Estimates from a network trained on simulations for real and hypothetical materials (not simulated directly).

ML-r2SCAN with HSE06 band edges predicts that O_i in Dy1 K1 O2 in R-3m (remark: further charges may be stable; 4f levels left out) has a (1+/0) charge transition level above the VBM of 0.86 eV. ML-r2SCAN+rVV10 with HSE06 band edges gives Ba_Te in La1 Sb1 Sr1 Te1 in R3m (remark: further charges may be stable) a (1+/0) charge transition level above the VBM of 0.57 eV.